formula	theory	remark	electron Schottky barrier [eV]
tetragonal YSi2 (001) on tetragonal CdSnP2 (100)	ML-r²SCAN+rVV10 with HSE06 band edges	this method failed a lab check	0.37
hexagonal Sc5Si3 (10-10) on monoclinic MgWO4 (010)	ML-r²SCAN+rVV10 with HSE06 band edges	this method failed a lab check	0.37
P63/mmc Ti2AlN(0001) on C2/m CuNbO3(110)	ML-r²SCAN+rVV10 with HSE06 band edges	this method failed a lab check	0.46
Fm-3m Ir(111) on Immm Sr2PdO3(101)	ML-r²SCAN+rVV10 with HSE06 band edges	this method failed a lab check	1.15
D022 NbGa3 (101) on monoclinic Lu2WO6 (001)	ML-r²SCAN+rVV10 with HSE06 band edges	this method failed a lab check	0.77
tetragonal FePd (001) on orthorhombic Sb2Se3 (100)	ML-r²SCAN+rVV10 with HSE06 band edges	this method failed a lab check	0.61
I4/mmm NbPd3(001) on F-43m GaP(100)	ML-r²SCAN+rVV10 with HSE06 band edges	this method failed a lab check	1.59
I4/m Zr5Te4(110) on F-43m BP(110)	ML-r²SCAN+rVV10 with HSE06 band edges	this method failed a lab check	1.16
rock-salt PaAs (100) on cubic InP (100)	ML-r²SCAN+rVV10 with HSE06 band edges	this method failed a lab check	0.32
Pnma Ni2Si(100) on P43212 SiO2(001)	ML-r²SCAN+rVV10 with HSE06 band edges	this method failed a lab check	3.84
AuCu3-type TmIn3 (110) on ferroelectric orthorhombic HfO2 (210)	ML-r²SCAN+rVV10 with HSE06 band edges	this method failed a lab check; 4f levels left out	1.38
R-3m PdCoO2(0001) on P63mc BeO(10-10)	ML-r²SCAN+rVV10 with HSE06 band edges	this method failed a lab check	5.18